Estimated by a model fitted to DFT

formula & functional & remark & work of separation [J/m²] \\
\hline
α-Mg₃Sb₂(10-11) with a tetragonal ZnCN₂(100) overlayer & estimated r²SCAN+rVV10 & - & 0.55 \\
rock-salt NiO(100) with a cubic Ba₃SnO(100) overlayer & estimated r²SCAN+rVV10 & this method failed a lab check: work of separation & 0.83 \\